Please note that all values here are machine-learned estimates of the indicated method's results, not actual calculations or measurements. Some random noise has been added.

Based on ML-hybrid DFT (HSE06), the total cluster binding energy for a vacancy decorated with one P and two Ga on adjacent substitutional sites in germanium (remark: all defects neutral) is estimated at about 2.3 eV.
The ML-DFT (r2SCAN) number for the interface segregation energy (referenced to the dopant inside the semiconductor, negative if the best interface site attracts it) of the NbNi$_{3}$/Si(100) interface with antimony on a host lattice site (remark: an idealized interface) is about -0.8 eV.
Turning to an overlayer of Re(0001) on MoO$_{2}$($\bar{1}$01) with fluorine impurities at 2.5e14 cm⁻² at the buried interface (remark: not checked against measurements), the ML-DFT (r2SCAN) relaxed adhesion energy (work per area to split the interface, minimized over which surface keeps the impurity) amounts to 1.89 J m⁻².
We consider a Sn-for-N substitution next to the O vacancy in sinoite (Si2N2O), for which the ML-hybrid DFT (HSE06) E_bind (energy released on pairing) for neutral pair from neutral constituents is 3.15 eV.
The ML-hybrid DFT (HSE06) prediction for the binding energy Eb (neutral defects, energy cost of separating the pair) of Ag at an interstitial site adjacent to an As-for-O substitution in wurtzite beryllium monoxide (P6₃mc) is 5.93 eV.
For the Sn(100)-on-CoSi$_{2}$(111) interface carrying fluorine at 9.8 atoms per nm² (remark: not checked against measurements), we find the ML-DFT (r2SCAN) relaxed work of separation (impurity left on the energetically preferred surface) to be about 0.09 J m⁻².
Within ML-DFT (r2SCAN), the relaxed work of separation (impurity left on the energetically preferred surface) for Pd(001) on RuO$_{2}$(100) with 8.4 atoms of sulfur per square nanometre trapped beneath the film (remark: not checked against measurements) comes to 0.4 J m⁻².
For the molybdenum interstitial attached to the C3V complex in Si (remark: all defects neutral), the incremental interstitial binding energy expected from ML-hybrid DFT (HSE06) is about 3.24 eV.
Modelling the H–Ru complex (H_Si–Ruᵢ) in zinc-blende SiGe (F-43m, cubic, chemically ordered alloy) with ML-hybrid DFT (HSE06), one finds that the binding energy of the complex (> 0 is attractive) for neutral pair from neutral constituents is about 2.7 eV.
In this work, the interface segregation energy (referenced to the dopant inside the semiconductor, negative if the best interface site attracts it) for TiPt$_{3}$ (relaxed from COD 1539263) on Si(100) with an extra tungsten atom between lattice sites at the interface (remark: an idealized interface) at the ML-DFT (r2SCAN) level is about -1.5 eV.
This section concerns the Ga_Ge–Agᵢ pair in zincblende GeSi (compositionally ordered alloy), whose binding energy (positive if they attract) (between neutral defects) in ML-hybrid DFT (HSE06) is about 1.6 eV.
The value we adopt for the ML-DFT (r2SCAN) relaxed separation work of Sc(0001) in contact with W$_{2}$C(111) across an interface containing 6.8e14 atoms/cm² of boron (remark: not checked against measurements) is about 3.7 J m⁻².
Density functional theory with ML-DFT (r2SCAN) puts the interface segregation energy (lowest-energy interface site minus semiconductor bulk site) for germanium at a site normally held by Si placed at the NbGe$_{2}$-on-Si(110) interface (remark: an idealized interface) at about -0.1 eV.
The value we adopt for the ML-r2SCAN+rVV10 work of separation of the Ag(001)/MoB$_{2}$(10$\bar{1}$4) stack with 7.1e14 atoms/cm² of fluorine between the layers (remark: this method has passed no lab check, and failed one on pairs that react) is 0.96 J m⁻².
ML-hybrid DFT (HSE06) | Te on O's site next to interstitial Mo in rutile SnO2 (P42/mnm) | complex binding energy for neutral defects (positive if bound) | 0.2 eV
